- La2Fe8Sb [Amm2]: ML-r²SCAN maximum Drude plasma frequency 2.4 eV
- In7 Pd1 Sr2 [P-4m2]: ML-r²SCAN maximum Drude plasma frequency 5.0 eV
- Y4Pt5Si6 [Cmc21]: ML-r²SCAN maximum Drude plasma frequency 3.5 eV
- Mg4Pt5Sn [P4/mmm]: ML-r²SCAN maximum Drude plasma frequency 6.7 eV
- Al1 Na2 [P6322]: ML-r²SCAN maximum Drude plasma frequency 2.2 eV
- BaSrAg3 [Cmcm]: ML-r²SCAN maximum Drude plasma frequency 4.1 eV
- Mo3 Si2 V3 [R32]: ML-r²SCAN maximum Drude plasma frequency 3.2 eV
- Au4 Sb2 Sr3 [C2/m]: ML-r2SCAN+rVV10 maximum Drude plasma frequency 4.4 eV
- Au2 Ge5 Hf3 Os3 Sr1 [Cm]: ML-r²SCAN maximum Drude plasma frequency 2.8 eV
- As1 Ge1 Rh2 [Pmn21]: ML-r²SCAN maximum Drude plasma frequency 4.9 eV
- P1 Pd4 Sb3 Sr2 [P-4m2]: ML-r²SCAN maximum Drude plasma frequency 4.4 eV
- Lu3 Mg8 Rh2 [Cmmm]: ML-r²SCAN maximum Drude plasma frequency 4.0 eV